Estimates, from a fitted model

Columns: ML-estimated bulk modulus [gigapascals]; ML-estimated atomic volume [Å³]
Nb2Si = 193, 16.25
Hf2SnSi = 134, 19.52
K6CoSe4 (space group P63mc, No. 186) = 21.5, 32.6
Ce3Mo3H2O13 = 87, 13.13
V8Ce10O3 = 62, 21.6
Zr6Er = 82, 24.1
Ca8Ge3Sb5 = 44.7, 28.4
CsAsCS = 12.8, 30.1
WVY = 111, 19.74
Zr2GaN = 170, 15.78
Mg0.4Ba0.6Te = 32.9, 36.1
Cl11Cs3Fe4 = 18.9, 27.0
DyYP2O8 = 143, 12.09
Ca0.84Mg0.987Fe0.01Mn0.002C2O6.161 = 98, 10.47
As2Te0.9S0.1 = 44.1, 24.9
F (elemental fluorine) = 4.01, 15.15
La3H5O7 = 66, 11.45
ZnRbSi2 (space group P4/mmm, No. 123) = 30.2, 26.3
Cs0.83Fe1.57Co0.15Se2 = 21.9, 26.5
Sc2Se3 (scandium sesquiselenide) = 56, 23.9
AgOs2B6 = 279, 9.37
Mg2SnB2Rh5 = 187, 13.21
DySiCo2N = 170, 12.92
Zr3Hf16Tm2P6C16 = 197, 14.13